Predictions of a model fitted to DFT

| crystal | symmetry | method | electron effective mass [electron masses] |
|---|---|---|---|
| SrPbMn2Cl8 | I-4m2 | ML-r2SCAN+U+rVV10 | 2.45 |
| CaY₆Si₃B₆O₂₄F₂ | P3m1 | ML-r2SCAN | 0.99 |
| C₂₇H₂₈BiI₂PPd | P1 | ML-r2SCAN+rVV10 | 6.1 |
| Y₃BiO₆ | P2₁/m | ML-r2SCAN+rVV10, without spin-orbit coupling, over all directions | 1.51 |
| Pb₁₆H₁₃BrO₇Zn | P1̄ | ML-r2SCAN+rVV10 | 0.55 |
| AlPSe₂Te₂ | P2₁ | ML-r2SCAN+rVV10 | 0.70 |
| Ca₄Sn₄S₁₁ | P1 | ML-r2SCAN | 0.92 |
| palladium(II) selenite (PdSeO₃) | C2/m | ML-r2SCAN+rVV10 | 1.05 |
| YLu₆ScS₁₂ | P1̄ | ML-r2SCAN+rVV10 | 0.73 |
| Cs₂GeO₂S | P312 | ML-r2SCAN | 0.42 |
| Na₂NiSeS | Cmc2₁ | ML-r2SCAN | 0.93 |
| C₁₈H₂₀N₄ | P1̄ | ML-r2SCAN+rVV10 | 4.4 |
| Ca₂HfO₄ | Fd3̄m | ML-r2SCAN | 0.50 |
| SrMn(SiO₃)₂ | P1̄ | ML-r2SCAN+U | 0.47 |
| Ag₃PdPb₃F₂₀ | P1 | ML-r2SCAN | 4.7 |
| SrMgZn₂Cl₈ | Cmmm | ML-r2SCAN | 0.46 |
| LiCdF₃ | P6₃22 | ML-r2SCAN | 0.55 |
| Rb₇BaV₇Br₂₈O₈ | C2 | ML-r2SCAN | 14.9 |
| NaSr₂TcH₆ | P3̄m1 | ML-r2SCAN | 1.11 |
| C₄H₆Cl₂MgN₂O₂ | Pc | ML-r2SCAN+rVV10 | 6.6 |
| LiScSi₂O₆ clinopyroxene | P2₁/c | ML-r2SCAN | 9.1 |
| C₁₄Cl₁₇N₃ | P1̄ | ML-r2SCAN+rVV10 | 5.8 |
| K₁₀Ca₂Tl₅VCl₂₄ | Pmmn | ML-r2SCAN+U+rVV10 | 14.8 |
| K₂BaCd₂H₈ | R3̄m | ML-r2SCAN | 0.67 |